Estimates, from a fitted model

Each compound, then its ML-estimated volume per atom [Å³/atom]
ZnPSeTe2 27.0
Rb2CdGeSe4 29.9
PbNi5 12.77
KHg(NO3)Cl2 19.49
Mg3Al9CoSi5 16.91
NbTeH6C2Cl5 (Cmc21) 17.54
YbH3NiO7Se 10.72
Mg3Se2Cl2 22.2
K3ScV0.6Nb1.4O8 15.49
LaAgSe2 25.7
Mg2SrCu3O6 11.61
Li2Cd2W3O12 12.99
Yb4Ge2S3O7 14.38
NaS2F9 14.98
K(MnSe)2 25.0
Nd3Ta2N6 14.58